Estimated by a model fitted to DFT

tetragonal Ba$_{2}$PbO$_{4}$ (110) grown on cubic GaN (100)
functional: ML-predicted r2SCAN+rVV10
separation work: 2.59 J m-2

tetragonal V$_{8}$N (110) grown on cubic SrZrO$_{3}$ (100)
functional: ML-predicted r2SCAN+rVV10
remark: this method failed a lab check: work of separation
separation work: 2.51 J m-2

Cu$_{3}$Au (111) coating on MoC (10$\bar{1}$1)
functional: ML-predicted r2SCAN+rVV10
remark: this method has passed no lab check, and failed one on pairs that react
ideal work of separation (W$_{sep}$): 3 J m-2

cubic HfW$_{2}$ (100) grown on tetragonal V$_{8}$N (110)
functional: ML-predicted r2SCAN+rVV10
separation work: 4.9 J m-2

cubic YPd$_{3}$ (100) grown on fcc Ni (100)
functional: ML-predicted r2SCAN+rVV10
separation work: 3.6 J m-2

P-3m1 ZrS2(0001) on I-42d AgGaTe2(101)
functional: ML-predicted r2SCAN+rVV10
separation work: 0.22 J m-2

cubic SnTe (100) grown on tetragonal HgCdTe$_{2}$ (100) [zincblende (110)]
functional: ML-predicted r2SCAN+rVV10
separation work: 0.48 J m-2

Fm-3m Ag(100) on Amm2 KNbO3(100)
functional: ML-predicted r2SCAN+rVV10
remark: this method failed a lab check: work of separation
separation work: 0.37 J m-2

B2 ErMg (110) grown on tetragonal MnIr (101)
functional: ML-predicted r2SCAN+rVV10
separation work: 3.28 J m-2

orthorhombic FeP$_{2}$ (001) grown on tetragonal Zr$_{3}$GeO$_{8}$ (101)
functional: ML-predicted r2SCAN+rVV10
separation work: 1.89 J m-2

Cmcm ScSi(111) on P63/mmc Er(10-10)
functional: ML-predicted r2SCAN+rVV10
separation work: 2.38 J m-2

P63/mmc Hf(10-11) on Fm-3m PbSe(110)
functional: ML-predicted r2SCAN+rVV10
remark: this method failed a lab check: work of separation
separation work: 2.18 J m-2

rhombohedral LaCuO$_{3}$ (01$\bar{1}$2) grown on cubic SrHg (100)
functional: ML-predicted r2SCAN+rVV10
separation work: 5.35 J m-2

orthorhombic InI (111) grown on tetragonal BaSrTi$_{2}$O$_{6}$ (100) [perovskite (110)]
functional: ML-predicted r2SCAN+rVV10
separation work: 0.62 J m-2

orthorhombic KAs (001) grown on cubic RbCl (100)
functional: ML-predicted r2SCAN+rVV10
separation work: 0.33 J m-2

orthorhombic Ru$_{5}$Si$_{3}$ (010) grown on tetragonal BiOF (001)
functional: ML-predicted r2SCAN+rVV10
remark: this method failed a lab check: work of separation
separation work: 0.91 J m-2

rock-salt InTe (110) grown on marcasite-type CuSe$_{2}$ (010)
functional: ML-predicted r2SCAN+rVV10
separation work: 0.51 J m-2

cubic Dy$_{2}$O$_{3}$ (110) grown on antifluorite Na$_{2}$Te (110)
functional: ML-predicted r2SCAN+rVV10
separation work: 0.74 J m-2

hexagonal ScB$_{2}$ (11$\bar{2}$0) grown on hexagonal PtSn (10$\bar{1}$0)
functional: ML-predicted r2SCAN+rVV10
separation work: 2.79 J m-2

cubic TaC (100) grown on hexagonal Hf (10$\bar{1}$0)
functional: ML-predicted r2SCAN+rVV10
separation work: 4.13 J m-2

bcc W (110) grown on orthorhombic PtGe (101)
functional: ML-predicted r2SCAN+rVV10
separation work: 3.94 J m-2

γ′-Cu$_{3}$Al (001) grown on fcc Rh (100)
functional: ML-predicted r2SCAN+rVV10
separation work: 4.26 J m-2

hexagonal Ti (10$\bar{1}$1) grown on fcc Ac (100)
functional: ML-predicted r2SCAN+rVV10
separation work: 2.26 J m-2

Hf (0001) coating on Nb$_{2}$C (01$\bar{1}$2)
functional: ML-predicted r2SCAN+rVV10
remark: this method has passed no lab check, and failed one on pairs that react
ideal work of separation (W$_{sep}$): 3.77 J m-2

orthorhombic Sc$_{2}$Te$_{3}$ (001) grown on cubic GaAs (110)
functional: ML-predicted r2SCAN+rVV10
separation work: 1.03 J m-2

tetragonal WSi$_{2}$ (101) grown on trigonal TiS$_{2}$ (0001)
functional: ML-predicted r2SCAN+rVV10
remark: this method failed a lab check: work of separation
separation work: 1.05 J m-2

Pm-3m TiRe(111) on Im-3m Nb(100)
functional: ML-predicted r2SCAN+rVV10
separation work: 5.59 J m-2

tetragonal HfO$_{2}$ (001) grown on rhombohedral SbI$_{3}$ (10$\bar{1}$1)
functional: ML-predicted r2SCAN+rVV10
separation work: 0.51 J m-2

orthorhombic TiGe$_{2}$ (111) grown on hexagonal NbN (10$\bar{1}$1)
functional: ML-predicted r2SCAN+rVV10
separation work: 2.91 J m-2

spinel Mg$_{2}$GeO$_{4}$ (111) grown on rhombohedral ZrCl$_{2}$ (0001)
functional: ML-predicted r2SCAN+rVV10
separation work: 0.3 J m-2

cubic TiRu (111) grown on orthorhombic Ag$_{3}$Sn (001)
functional: ML-predicted r2SCAN+rVV10
separation work: 3.27 J m-2

hcp Lu (10$\bar{1}$1) grown on α-ThSiO$_{4}$ (100)
functional: ML-predicted r2SCAN+rVV10
remark: this method failed a lab check: work of separation
separation work: 1.9 J m-2